Values estimated by a neural network (not simulated directly).

Within ML-r2SCAN+rVV10 with HSE06 band edges, single-layer BiOBr in contact with AuIn2(111) (remark: this method failed a lab check) is found to have a Schottky barrier height for electrons of -0.41 eV.

single-layer GaTe in contact with Y(10-10) was studied in ML-r2SCAN+rVV10 with HSE06 band edges (remark: this method failed a lab check), where its Schottky barrier height for electrons equals 1.23 eV.